Read every value below as a machine-learned estimate of what the stated method would give, not as a calculation or measurement. Some random noise has been added.

We consider V(110) on NaF(001) (rock salt structure) with an amount of Si equivalent to 0.30 ML where the two meet (remark: this method failed a lab check: a work of adhesion's change between two substrates), for which the ML-estimated r²SCAN+rVV10 interfacial work of separation (both surfaces relaxed, impurity retained by the one that binds it more strongly) is about 0.5 J/m^2.
In this work, the relaxed separation work for the Co(0001)-on-Sn-terminated SrSnO₃(010) (orthorhombic perovskite structure) interface carrying Ti at a coverage of 1/2 ML (remark: this method failed a lab check: a work of adhesion's change between two substrates) at the ML-estimated r²SCAN+rVV10 level is about 3.34 J/m^2.
Going by ML-estimated r2SCAN, the interfacial work of separation (both surfaces relaxed, impurity retained by the one that binds it more strongly) for a film of Cu(001) on RuB₂(110) (ruthenium diboride structure) with Cr at 9.1 atoms per nm² at the interface (remark: not checked against measurements) should be 3.4 J/m^2.
The value we adopt for the ML-estimated r2SCAN work of separation of the Fe(110)/ZrO₂(001) (baddeleyite structure) boundary decorated with Ti at a dose of 7.5e14 cm^-2 (remark: not checked against measurements) is 1.5 J/m^2.
ML-estimated r²SCAN+rVV10 relaxed separation work (lower of the values for leaving the impurity on the film or on the substrate) for Nb(110) on HfSi(210) (FeB structure) with H impurities at 9.4e14 cm⁻² between them (remark: this method has passed no lab check, and failed one on pairs that react): about 3.1 J/m^2.
Estimated relaxed separation work (lower of the values for leaving the impurity on the film or on the substrate) for the TiN(001)/WSi₂(001) (molybdenum disilicide structure) junction incorporating N at 0.20 monolayer coverage (remark: this method has passed no lab check, and failed one on pairs that react) (ML-estimated r²SCAN+rVV10): 2.0 J/m^2.
